# Surrogate-model predictions for possibly hypothetical materials

Calculations on V2Ag9Bi3Mo2O20 (C2/m) (temperature: 300) with ML-r²SCAN yield a mean lattice thermal conductivity with one isotope of each element at 300 K by the Boltzmann equation in r2SCAN of 0.79 W/(m K). Calculations on melt-quenched amorphous Ni60Zr27B13 with ML-r²SCAN (remark: a learned potential made the glass; the modulus is about 15% above a fully relaxed glass's) yield a Young's modulus of 119 GPa. Calculations on the (1 0 1) surface plane of Ca3Ga2As4 (calcium gallium arsenide) (C2/c) with ML-r²SCAN yield an ionization potential of 4.11 eV. Calculations on the (20-21) surface plane of Zr3PtOs3Si2 (zirconium platinum osmium silicide) (P-62m) with ML-r²SCAN yield a surface energy of 2.43 J/m². With ML-r²SCAN, we obtain for (Dy,Y)O_x-inserted amorphous SiO2/HfO2 (inserted cations: 50% Dy, 50% Y) (remark: a learned potential made the glass; this method failed a lab check; the HfO2 is largely crystalline) a threshold shift of -0.390 V. With an ML model of the study of a defect (r2SCAN+rVV10, against HSE06's band edges), we obtain for N on As's site in As2Se3 (P21/c) (remark: further charges may be stable) a defect's formation energy in mid-gap, under the growth that favours it of 2.28 eV. Calculations on a bcc V(110)/hexagonal Ru(0001) junction with ML-r2SCAN+rVV10 (remark: this method failed a lab check) yield a work of separation of 6.28 J/m². Calculations on β-AlIn0.5Ga0.5O3/β-Al1.25In0.5Ga0.25O3 on β-Ga2O3(001) with an ML model of a dielectric-dependent hybrid + SOC (remark: this method failed a lab check) yield an electron barrier from the first layer into the second of 0.32 eV. With ML-r2SCAN+rVV10, we obtain for the Cd(0001)/anti-CdI2-type Nb2C(01−11) interface (remark: this method failed a lab check) a work of separation of 2.10 J/m². Calculations on glassy 78.1SiO2–17.7MgO–4.2Ta2O5 (mol%) with an ML model of a learned potential yield a density of 2.74 g/cm³. Calculations on glassy 32Ta2O5–26.2Al2O3–36.1BaO–5.7Y2O3 (mol%) with ML-r2SCAN with HSE06's shift (remark: a learned potential made the glass; this method failed a lab check) yield an estimated Tauc gap of 5.20 eV. With ML-r2SCAN with hybrid band edges, we obtain for the HfMgO3/Ge interface (remark: a learned potential made the glass; this method failed a lab check) an electron barrier of 2.83 eV. Calculations on glassy Si0.63Al0.37O1.064N0.501 with an ML model of a learned potential yield a density of 2.71 g/cm³. Calculations on Pm-3m RbCaF3(100) on Pnma BaSi2O5(100) with ML-r2SCAN+rVV10 with HSE06 band edges yield a valence offset (film less substrate) of -1.60 eV. Calculations on HfGeS4 (C2/m) with ML-r2SCAN+rVV10 yield a hole mass of 0.91 m_e. With ML-HSE06 + SOC, we obtain for the In0.1875Ga0.8125As0.375P0.625/AlP heterojunction, (110) orientation, at the in-plane lattice constant of GaAs0.125Sb0.875 (remark: this method failed a lab check) an electron barrier from the first layer into the second of 0.32 eV.